Machine-learning estimates, not calculations

estimated hybrid DFT (HSE06) run on yttrium oxide fluoride (space group R-3m), interstitial Cr diffusion, rhombohedral, charge state +2 finished: migration barrier = 2.02 eV
ML-hybrid DFT (HSE06) run on β-gallium sesquioxide (space group C2/m), Sc-on-Ga substitution adjacent to a Li interstitial defect finished: binding energy of the complex for (Sc(Ga)-Li(i))⁺ formed from Sc(Ga)⁰ + Li(i)⁺ (energy released on pairing) = 0.06 eV
ML-estimated hybrid DFT (HSE06) run on m-zirconium(IV) oxide, Zn-on-Zr substitution adjacent to an O vacancy finished: binding energy of the complex for neutral defects (energy released on pairing) = 7.09 eV
surrogate hybrid DFT (HSE06) run on corundum (aluminum(III) oxide), N-on-O substitution adjacent to a W-on-Al substitution finished: binding energy of the complex for (N(O)-W(Al))⁴⁺ formed from N(O)⁺ + W(Al)³⁺ (energy released on pairing) = -0.67 eV
ML-predicted hybrid DFT (HSE06) run on zircon (ZrSiO4), Hf-on-Zr substitution adjacent to a La-on-Zr substitution finished: binding energy of the complex for (Hf(Zr)-La(Zr))⁺ formed from Hf(Zr)⁰ + La(Zr)⁺ (energy released on pairing) = 0.09 eV
ML-hybrid DFT (HSE06) run on SiC (space group P63mc), Nb migration by the interstitial mechanism, 4H, charge -1 finished: migration barrier = 2.53 eV
ML-estimated hybrid DFT (HSE06) run on 2H-moly disulfide (space group P63/mmc), Y-on-Mo substitution adjacent to a Zn-on-Mo substitution (remark: shallow levels aren't counted) finished: charge-state transition level (2-/3-) referenced to the VBM = 1.3 eV
ML-estimated hybrid DFT (HSE06) run on c-elemental silicon, substitutional B atom adjacent to a N interstitial defect finished: binding energy of the complex for neutral defects (energy released on pairing) = 1.73 eV
ML-DFT (r2SCAN) run on silicon(IV) oxide (space group P3221), diffusion of O-site P via O vacancies, α-quartz, charge state +3 finished: migration barrier = 3.47 eV
surrogate DFT (r2SCAN) run on boron monoarsenide (space group F-43m), interstitial I diffusion, zinc-blende, charge state +1 finished: migration barrier = 1.73 eV
ML-hybrid DFT (HSE06) run on scandium sesquioxide (space group Ia-3), interstitial S diffusion, bixbyite, charge state +2 finished: migration barrier = 1.94 eV
ML-hybrid DFT (HSE06) run on rutile tin(IV) oxide, C-on-O substitution adjacent to a S-on-O substitution (remark: shallow levels aren't counted) finished: charge-state transition level (4+/2+) referenced to the VBM = 1.37 eV
estimated hybrid DFT (HSE06) run on wurtzite gallium mononitride, Mn-on-Ga substitution adjacent to a Sr-on-Ga substitution finished: binding energy of the complex for (Mn(Ga)-Sr(Ga))²⁻ formed from Mn(Ga)⁻ + Sr(Ga)⁻ (energy released on pairing) = -0.4 eV
surrogate hybrid DFT (HSE06) run on boron nitride (space group F-43m), F-on-N substitution adjacent to an Y-on-B substitution (remark: shallow levels aren't counted) finished: charge-state transition level (+/0) referenced to the VBM = 3.6 eV
surrogate hybrid DFT (HSE06) run on monoclinic hafnium(IV) oxide, O vacancy adjacent to a Cr interstitial defect finished: binding energy of the complex for neutral defects (energy released on pairing) = 1.4 eV
estimated hybrid DFT (HSE06) run on wurtzite aluminium nitride (space group P63mc), Be-on-Al substitution adjacent to a Na-on-Al substitution finished: binding energy of the complex for (Be(Al)-Na(Al))⁰ formed from Be(Al)⁰ + Na(Al)⁰ (energy released on pairing) = 0.83 eV
ML-predicted DFT (r2SCAN) run on magnesium monoxide (space group Fm-3m), interstitial Cl diffusion, rock-salt, charge state +1 finished: migration barrier = 1.16 eV
surrogate hybrid DFT (HSE06) run on diamond-cubic Ge (space group Fd-3m), Bi on Ge's site next to Cr on Ge's site finished: binding energy of the complex for neutral defects (energy released on pairing) = 0.28 eV
surrogate DFT (r2SCAN) run on cobalt metal (space group P63/mmc), diffusion of Co-site K via Co vacancies, hcp finished: migration barrier = 1.48 eV
surrogate DFT (r2SCAN) run on La2O3 (space group P-3m1), Co migration by the interstitial mechanism, hexagonal, charge +2 finished: migration barrier = 1.04 eV
estimated hybrid DFT (HSE06) run on InGaZnO4 (space group P2/m), Ga on O's site next to Mg on In's site, an ordered alloy finished: binding energy of the complex for neutral defects (energy released on pairing) = 2.66 eV
ML-hybrid DFT (HSE06) run on cubic diindium trioxide, Al-on-In substitution adjacent to a La-on-In substitution finished: binding energy of the complex for EF at midgap (energy released on pairing) = 0.16 eV
ML-predicted hybrid DFT (HSE06) run on zinc-blende Si0.5Ge0.5, P-on-Ge substitution adjacent to a Mn interstitial defect, modeled as an ordered alloy finished: binding energy of the complex for neutral defects (energy released on pairing) = 0.42 eV
ML-estimated DFT (r2SCAN) run on zinc monosulfide (space group F-43m), interstitial Ta diffusion, zinc-blende, charge state +5 finished: migration barrier = 1.91 eV